Predictions of a model fitted to DFT for real and hypothetical materials

Ag2BeGeS4 in I-4, N on the S site by ML-hybrid DFT (HSE06) (remark: further charges may be stable) => charge-state transition level (0/-1) referenced to the VBM 0.51 eV